Estimates for ideal, clean interfaces

ML-predicted r²SCAN+rVV10 predicts that P6_3/mmc Ta2GaC(0001)/Fddd RuGa2(001) (remark: this method failed a lab check: work of separation) has a work of separation W_sep of 4.65 J/m².